Output of a DFT surrogate for known or invented materials (not calculations).

[ML-r2SCAN meta-GGA] Zr2Ni3P3 (space group Pnma, orthorhombic): shear modulus = 89 GPa